Surrogate-model predictions for known or invented materials (not calculations).

According to ML-r2SCAN with HSE06 band edges, a germanium-on-tin antisite defect in Li2Ag4Sn2Ge3S11 (space group P-1) (remark: further charges may be stable) has an E(0/1-) - E_VBM of 1.88 eV. At the ML-DFT (r2SCAN) level, LaHf9Ta7In7Co9 (space group P31m) shows a ħω_p of 1.54 eV. At the ML-DFT (r2SCAN) level, LaTiSbO6 (space group P312) shows an εs of 22.0. According to ML-r2SCAN with HSE06 band edges, vanadium incorporated on the calcium sublattice in Ca3Ga2P4 (space group C2/c) (remark: further charges may be stable) has an E(1+/0) - E_VBM of 0.36 eV.